ML estimates for real and hypothetical materials.

At the ML-r²SCAN+rVV10 with HSE06 band edges level, a LuPO4(100)/MoO3(100) heterostructure shows an E_v(film) - E_v(substrate) of 1.30 eV.
At the ML-r²SCAN+rVV10 with HSE06 band edges level, Ga on Te's site in Gd9Y3Al3GaTe24 [C2/c] (remark: further charges may be stable) shows a transition level ε(0/1+) measured from the VBM of 0.96 eV.